- BaTi4VSn2Au5 [C2/m]: ML-r2SCAN meta-GGA αs (opaque sample) 47.4 %
- ScTiCoNi3AgB4 [F-43m]: ML-r2SCAN meta-GGA αs (opaque sample) 44.9 %
- Au1 C1 Ti2 [R-3m]: ML-r2SCAN meta-GGA αs (opaque sample) 44.4 %
- La3 Rh8 Sr1 [R3m]: ML-r2SCAN meta-GGA αs (opaque sample) 36.1 %
- Ag1 Nb2 S4 [Pm]: ML-r2SCAN meta-GGA αs (opaque sample) 67.3 %
- Ca6 Co16 In3 Ir1 Sn9 [P-6c2]: ML-r2SCAN meta-GGA αs (opaque sample) 45.2 %
- Al1 Be2 Rh1 Sr1 [P4/mmm]: ML-r2SCAN meta-GGA αs (opaque sample) 58.7 %
- Pd2 Pt1 Se4 [P-1]: ML-r2SCAN meta-GGA αs (opaque sample) 47.4 %
- Au10 Bi1 La1 [Pmmm]: ML-r2SCAN meta-GGA αs (opaque sample) 37.2 %
- Sc3S4 [C2/m]: ML-r2SCAN meta-GGA αs (opaque sample) 69.7 %
- Cu1 Mo3 Sn12 Sr4 [R-3m]: ML-r2SCAN meta-GGA αs (opaque sample) 43.9 %
- Ga1 Pt1 Sr1 [P4/nmm]: ML-r2SCAN meta-GGA αs (opaque sample) 38.6 %
- TaMn7Zn8W [Pmmm]: ML-r2SCAN meta-GGA αs (opaque sample) 41.1 %
- Al1 Au4 Pd1 Sc2 [R-3m]: ML-r2SCAN meta-GGA αs (opaque sample) 34.5 %
- Ga1 Nb4 Sb2 [I4/mcm]: ML-r2SCAN meta-GGA αs (opaque sample) 45.9 %
- La2Cu3Pt [Fmmm]: ML-r2SCAN meta-GGA αs (opaque sample) 38.5 %